Estimates from a network trained on simulations (not first-principles results)

Calculations on the interface between Ni<sub>2</sub>Ga<sub>3</sub> and Si(001), with Be segregated at the interface with ML-r2SCAN yield an interface energy per unit area of 1.0 J/m2.